Surrogate-model predictions for real and hypothetical materials (not simulated directly)

ML-r²SCAN run on BaCoOS in Cmcm, no. 63 finished: conduction-band effective mass = 2.27 m_0
ML-r²SCAN run on Sc3Mo electrode on amorphous SiO2 (remark: a learned potential made the glass) finished: unrelaxed work of separation = 3.53 J/m2
ML-r2SCAN+rVV10 run on Rb2HgTe2 in I4/mmm, no. 139 finished: effective mass of holes = 1.29 m_0
ML-RPBE run on (100) La8Ge5Si surface in I-4, no. 82 finished: RPBE ΔE_ads(*N) = -1.67 eV
ML-r2SCAN+rVV10 run on Ni2SnSb in Pmma, no. 51 finished: predicted bandgap energy = 0.00 eV
ML-r2SCAN+rVV10 run on Ag2HfBr8 in C2/m, no. 12 finished: conduction-band effective mass = 1.48 m_0
ML-r2SCAN+rVV10 run on cubic Mo(110) on a tetragonal Nb5Si3(100) substrate (remark: this method failed a lab check) finished: work of separation per unit area = 4.37 J/m2
ML-r2SCAN+rVV10 run on Pm-3m LaCd(100) on P-6m2 WC(11-20) (remark: this method failed a lab check) finished: work of separation per unit area = 3.34 J/m2
ML-r2SCAN with HSE06 band edges run on La4Rh3 on CdSe(0001) (remark: this method failed a lab check) finished: E_c − E_F at the interface = -0.56 eV
ML-r2SCAN+rVV10 run on LuSeBr bilayer (remark: this method failed a lab check) finished: separation energy per unit area = 0.224 J/m2
ML-r2SCAN+rVV10 run on NbS2I2 bilayer (remark: this method failed a lab check) finished: separation energy per unit area = 0.225 J/m2
ML-r²SCAN run on Pd2Ga/InAs(100) finished: interfacial energy = 0.80 J/m2
ML-r2SCAN with HSE06 band edges run on TiCu on AlGaN2(10-10) (remark: this method failed a lab check) finished: E_c − E_F at the interface = 1.31 eV
ML-r²SCAN run on Mg2CdS3 in Fdd2, no. 43, temp. 300 K finished: lattice thermal conductivity without isotope scattering = 6.8 W/m·K
ML-r²SCAN run on BaSn2S3 in P-3m1 finished: effective mass of holes = 0.311 m_0
ML-r²SCAN run on Cu2CdTiS4 in I-42m, no. 121 finished: electronic contribution to the dielectric constant = 9.5
ML-r2SCAN+rVV10 with HSE06 band edges run on InAlAs2 in R3m, no. 160, Cr-on-In substitution (Cr_In) (remark: further charges may be stable) finished: acceptor ionization energy (-/0) = 0.82 eV
ML-HSE06 + SOC run on GaSb0.5As0.5–AlSb heterointerface, (001) orientation, at the in-plane lattice constant of In0.5Al0.5As (remark: this method failed a lab check) finished: conduction-band edge of AlSb above that of GaAs0.5Sb0.5 = 0.32 eV
ML-r²SCAN run on ZnPdPtIn in Pmmm, no. 47 finished: predicted bandgap energy = 0.00 eV
ML-r²SCAN run on Mo2S3 on 4H-SiC(0001) finished: interfacial energy = 1.80 J/m2
ML-r2SCAN+rVV10 run on Tl3Sc2UTe6 in C2/m, temperature: 300 finished: isotopically pure average lattice thermal conductivity at 300 K (r2SCAN, BTE) = 0.83 W/m·K
ML-r2SCAN+rVV10 run on Ca3In2As4 in C2/c, no. 15 finished: conduction-band effective mass = 0.37 m_0
ML-r²SCAN run on (421) Ti3Re2Au surface in P4/mmm, no. 123 finished: WF = 4.20 eV
ML-r2SCAN+rVV10 run on Zn4SnO5 in Pmn21, no. 31 finished: conduction-band effective mass = 0.56 m_0